Rough figures, taken from calculations and perturbed at random.

Question: For AlAs on (001) GaAs with P substitution for As at the interface (sheet concentration of 1.56×10¹⁴ atoms/cm²), what is the shift of the band offsets (AlAs less GaAs) in approximate r2SCAN? Answer: 0.0 eV.
The approximate HSE06 prediction for the top of the highest hop in which the guest moves of diffusion of the Be_Ga-V_Ga complex in GaN (gallium(III) nitride) (No. 186, wurtzite, q = -4) (remark: The guest and the vacancy have formal charges of one sign, so they may repel, and be kept together only by the definition) is 1.94 eV.
Next is nitrogen incorporated on the oxygen sublattice next to chlorine incorporated on the oxygen sublattice in monoclinic gallia, where approximate HSE06 puts the binding energy (positive if they attract) (between neutral defects) at about 2.0 eV.
Going by approximate r2SCAN+rVV10, the work of separation for NdGaO3 (001)/MgS (100) should be 1.8 J/m².
Approximate HSE06 puts the binding energy (positive if they attract) (between neutral defects) for Mg on Hf's site next to interstitial H in HfO2 (Pca21) (remark: the host may rearrange around Mg_Hf(0)) at about 5.0 eV.
Evaluating the conduction offset (film less substrate) for AlGa3N4 (010) [wurtzite (11-20)]/XeIF7 (001) with approximate r2SCAN+rVV10 with HSE06 band edges gives 2.1 eV.
The short answer is that the approximate r2SCAN segregation energy (from the interior of Al0.5Ga0.5As) for P in place of As at the interface of Al0.5Ga0.5As on GaAs(001) (1.56×10¹⁴ per cm²) is 0.04 eV.
In approximate r2SCAN (Ansatz, on a learned potential's structure, grain ang: 16, mesh ang: 45, relaxed ang: 11), the segregation energy per defect associated with Mo Σ11(332) GB + S (interstitial, site 2) is -2.70 eV.
